A fitted model's guesses for known or invented materials (not simulated directly):

With ML-r²SCAN, we obtain for the (100) surface of LaTiVO6 [Pna21] an ionization energy of 7.17 eV.
Calculations on the (0001) surface of Na7O3F [P-3m1] with ML-r²SCAN yield an ionization energy of 3.23 eV.
Calculations on the (010) face of orthorhombic Al$_2$TiO$_5$ (aluminium titanate) [#52] with ML-r²SCAN yield an ionization energy of 7.85 eV.
With ML-r²SCAN, we obtain for tetragonal SrCa$_2$AsN(111) surface [#123] an ionization energy of 2.31 eV.
With ML-r²SCAN, we obtain for tetragonal YBi(PO$_4$)$_2$(112) surface [#119] an ionization energy of 7.06 eV.
Calculations on the (010) face of orthorhombic Mg$_2$As$_2$O$_7$ (magnesium pyroarsenate) [#63] with ML-r²SCAN yield an ionization energy of 8.04 eV.
With ML-r²SCAN, we obtain for the (010) surface of Cu2Hg3Ga2O2Cl6 [C2/c] an ionization energy of 5.72 eV.
With ML-r²SCAN, we obtain for rhombohedral Mg$_3$Ga$_2$O$_6$(01-15) surface [#160] an ionization energy of 5.72 eV.